Estimated by a model fitted to DFT

cubic V3Ge(100) grown on tetragonal InBi(001)
functional: ML-r2SCAN+rVV10
work of separation W_sep: 1.9 J/m²

tetragonal LaOBr(001) grown on tetragonal TlSe(211)
functional: ML-r2SCAN+rVV10
work of separation W_sep: 0.2 J/m²

full-Heusler Co2MnGe(100) grown on β-DyH2(110)
functional: ML-r2SCAN+rVV10
work of separation W_sep: 2.7 J/m²

hexagonal MoN(10-10) grown on cubic TaIr3(100)
functional: ML-r2SCAN+rVV10
work of separation W_sep: 5.5 J/m²

C2/c Cu6Sn5(100) on I41md NbAs(001)
functional: ML-r2SCAN+rVV10
work of separation W_sep: 3.1 J/m²

P63/mcm Hf5Si3(10-10) on P-43m Cu3TaS4(110)
functional: ML-r2SCAN+rVV10
remark: this method failed a lab check: work of separation
work of separation W_sep: 2.5 J/m²

tetragonal Pt2Si(100) grown on B1 KF(100)
functional: ML-r2SCAN+rVV10
remark: this method failed a lab check: work of separation
work of separation W_sep: 0.4 J/m²

Fm-3m TiN(100) on P6/mmm YSi2(10-10)
functional: ML-r2SCAN+rVV10
work of separation W_sep: 1.2 J/m²

Ir(111) on top of rock salt-type NaF(110)
functional: ML-r2SCAN+rVV10
remark: this method failed a lab check: a work of adhesion's change between two substrates
work of separation W_sep: 0.6 J/m²

I-43d Cu15Si4(110) on P213 PdGa(110)
functional: ML-r2SCAN+rVV10
work of separation W_sep: 3.1 J/m²

hexagonal NbAu2(10-11) grown on tetragonal AgAlSe2(110)
functional: ML-r2SCAN+rVV10
remark: this method failed a lab check: work of separation
work of separation W_sep: 1.5 J/m²

hexagonal VB2(10-12) grown on inverse perovskite Ti3AlN(100)
functional: ML-r2SCAN+rVV10
work of separation W_sep: 4.5 J/m²